Properties predicted by machine learning for real and hypothetical materials.

ML-r2SCAN on a learned potential's paths run on MoOs₇ [P6̄m2, no. 187], osmium vacancy migration, path: the easiest finished: migration energy barrier = 2.72 eV
ML-r2SCAN on a learned potential's paths run on Cu [Fm3̄m, no. 225], copper vacancy migration, path: the easiest finished: migration energy barrier = 0.80 eV
ML-HSE06 on a learned potential's paths run on Li₂Sc₂B₂TeO₁₀ [P2₁/c, no. 14], Liᵢ diffusion, ion charge: 1, path: the easiest finished: migration energy barrier = 0.39 eV
ML-r2SCAN on a learned potential's paths run on KGaTe₂ [Fdd2, no. 43], Teᵢ diffusion, path: the easiest finished: migration energy barrier = 0.29 eV
ML-r2SCAN on a learned potential's paths run on Fe₅Ga₆ [Cmmm, no. 65], gallium vacancy migration, path: the easiest finished: migration energy barrier = 0.42 eV
ML-r2SCAN+rVV10 on a learned potential's paths run on Sn₃Cr₂Sb₆ [R3̄m, no. 166], antimony vacancy migration, path: the easiest finished: migration energy barrier = 0.71 eV
ML-r2SCAN on a learned potential's paths run on SmGeIn [P6̄2m, no. 189], Inᵢ diffusion, path: the easiest finished: migration energy barrier = 0.30 eV
ML-r2SCAN+U on a learned potential's paths run on MgAl2O4 [Imma], O migration by the vacancy mechanism, charge: -2, path: the easiest finished: migration energy barrier = 1.27 eV
ML-r2SCAN on a learned potential's paths run on B5CeSe [P4/mmm], Se migration by the interstitial mechanism, path: the easiest finished: migration energy barrier = 0.83 eV
ML-r2SCAN+rVV10 on a learned potential's paths run on VSe₂ [P6₃/mmc, no. 194], selenium vacancy migration, ion charge: -2, path: the easiest finished: migration energy barrier = 1.29 eV
ML-r2SCAN on a learned potential's paths run on ZnAlAsS [Pca2₁, no. 29], Asᵢ diffusion, ion charge: 3, path: the easiest finished: migration energy barrier = 0.59 eV
ML-r2SCAN+rVV10 on a learned potential's paths run on MgAs₂Se₄ [R3̄m, no. 166], magnesium vacancy migration, ion charge: 3, path: the easiest finished: migration energy barrier = 1.11 eV
ML-r2SCAN on a learned potential's paths run on SrTa₄O₁₁ [P6₃22, no. 182], oxygen vacancy migration, ion charge: -2, path: the easiest finished: migration energy barrier = 0.55 eV
ML-r2SCAN on a learned potential's paths run on PtCo [I-43m], Co migration by the interstitial mechanism, path: the easiest finished: migration energy barrier = 0.45 eV
ML-r2SCAN+rVV10 on a learned potential's paths run on Sn2O3 [Pnma], O migration by the vacancy mechanism, charge: -2, path: the easiest finished: migration energy barrier = 0.67 eV
ML-r2SCAN on a learned potential's paths run on MgAl₂O(BO₃)₂ [R3̄c, no. 167], magnesium vacancy migration, ion charge: 2, path: the easiest finished: migration energy barrier = 2.97 eV